Estimates, from a fitted model

# ML-estimated bandgap [eV]; ML-estimated heat conductivity [W/(m K)]; ML-estimated melting temperature T_m [K]; ML-estimated bulk modulus [gigapascals]
Sr2CaSi9N14 | 4.6 6.4 2100 163
Cd0.5In2.25Ag0.2375P0.0125Te4 | 0.77 0.82 1000 28.4
Bi3W(FO2)3 | 3.2 0.99 1100 65
CsIn0.42W1.58O6 [Fd-3m, No. 227] | 3.8 1.36 1300 65
MnAsS | 1.2 4.62 1200 54
AgAl0.78In0.22Te2 | 1.9 0.76 1100 41.4
Er2MnCu3Ge2O9 | 2.5 1.82 1500 122
CsCeMnS3 | 1.9 0.95 1500 27.5
Cu5S4Br2O12 | 3.5 1.33 690 36.9
Sr0.86Cd0.14O | 4.4 2.60 2200 98
Sr2AlSbO6 | 4.4 5.3 2200 178
Ca2BeSb2 | 0.8 2.04 1400 45.5
FeKMo2O8 | 2.2 2.67 1200 31.0
Rb3Nd2P3 | 1.2 1.42 1300 29.9
Mn0.94Fe0.06O | 3.6 5.5 1900 147
SbO2F | 3.6 11.1 1200 64
K0.25Cs0.75BiS2 | 1.3 0.54 1100 26.0
Ge0.1Sr0.9Se0.76S0.24 | 2.9 1.60 1800 48.5
K3CoI6 [Fm-3m] | 1.9 0.69 700 12.3
Na3Mg2V5O16 | 2.8 2.74 1100 56
K2Mg0.6Be1.4Ge2S7 | 3.1 1.23 1000 28.2
Sm4Na5Si4O16F | 6.3 1.66 1700 104
ErAu2Cl0.97O4F0.03 | 2.0 3.60 1400 103
CsK4HoCd5Te9 | 2.0 0.458 1100 19.9
Cd0.14Hg0.86Te | 0.14 0.85 920 43.1
La0.8Nd0.2LuO3 | 5.5 1.97 2400 155
PGa(SeO4)2 | 5.1 2.15 900 38.2
K6Cd2In6Sn3Se20 | 2.0 0.61 960 19.3
CaTi0.2V1.8O4 | 1.1 4.89 2100 160
Cs2P2Se6Si [P21/c, No. 14] | 2.2 0.62 800 14.0
ZrTeZnSe | 0.8 2.16 1500 49.0
Eu2MnS4 | 1.6 1.91 1600 71